Note: every value here is a machine-learned estimate of the named method's result; none was calculated or measured. Some random noise has been added.

What does ML-HSE06 give for the neutral-pair binding energy of an empty Zr lattice site and an interstitial Au atom on neighbouring sites in ZrO2? about 6.55 eV.
This section concerns W(110) deposited over S at an areal density of 13.5 nm^-2 on rock salt-type TaN(110) (remark: this method has passed no lab check, and failed one on pairs that react), whose relaxed work of adhesion in ML-r2SCAN+rVV10 is 3.0 J/m2.
When the Ru(0001)/X1 oxyorthosilicate-type La2SiO5(-101) boundary decorated with 9.7e14 atoms/cm² of P (remark: this method failed a lab check: a work of adhesion's change between two substrates) is treated with ML-r2SCAN+rVV10, the relaxed interfacial work of separation is about 0.88 J/m2.
Checked the ML-HSE06 defect binding energy (pair and separate parts all uncharged, positive means bound) for the first-neighbour pair formed by substitutional Mg on the Ge site and a single Br atom replacing Ge in germanium and got 2.2 eV.
